Surrogate-model predictions for possibly hypothetical materials (not calculations):

- Cr5FeRh2 [P42/mnm]: ML-r2SCAN meta-GGA predicted bandgap energy 0.0 eV
- Al0.1875In0.8125As/Al0.3125Ga0.6875As0.75Sb0.25 interface, pseudomorphic on In0.6875Al0.3125As(001): ML-HSE06+SOC (remark: this method failed a lab check) conduction band offset of Al0.3125Ga0.6875As0.75Sb0.25 with respect to In0.8125Al0.1875As 0.4 eV
- K8Ag4InAl3As8 [Pccm]: ML-r2SCAN+rVV10 formation enthalpy -0.6 eV/atom
- WN on Ge(110): ML-r2SCAN with HSE06 band edges (remark: this method failed a lab check) φ_Bn 0.4 eV
- GaP0.1875As0.8125/In0.5Ga0.5As0.125P0.875 interface, pseudomorphic on GaSb(110): ML-HSE06+SOC (remark: this method failed a lab check) conduction band offset of In0.5Ga0.5As0.125P0.875 with respect to GaAs0.8125P0.1875 0.2 eV
- MgCu2 contact on c-BN(001): ML-r2SCAN with HSE06 band edges (remark: this method failed a lab check) φ_Bn 3.4 eV
- Hf8Mg14PdPt7Au2 [P1]: ML-r2SCAN meta-GGA bulk elastic modulus 107 GPa
- Mn3CrBi2Rh6W2 [C2/m]: ML-r2SCAN meta-GGA (remark: without LO-TO splitting) highest Γ-point phonon frequency 258 cm^-1
- K2UMoO6 [I4/mmm]: ML-r2SCAN+U conduction-band effective mass 2.0 mₑ
- K3HoP2 [P-3m1]: ML-r2SCAN meta-GGA r2SCAN electronic dielectric constant 5.6
- PtTi on amorphous HfSiO4 with 2 O/nm² between them: ML-r2SCAN meta-GGA (remark: a learned potential made the glass) W_sep (unrelaxed) 2.3 J/m^2
- Si0.87Al0.13O0.53N0.94 glass: ML-r2SCAN+rVV10 (remark: a learned potential made the glass) E_form -1.7 eV/atom
- RbCeMo2O8 [P-1]: ML-r2SCAN meta-GGA bulk elastic modulus 40 GPa
- Ti6Co6OsAl [R-3], (4-3-11) surface: ML-r2SCAN meta-GGA surface energy σ 2.7 J/m^2
- CuIn3O6 [P2]: ML-r2SCAN meta-GGA conduction-band effective mass 5 mₑ
- Ca2SiO4(0001) surface [R-3], from the bulk band edges: ML-HSE06 hybrid DFT ionisation energy 5.0 eV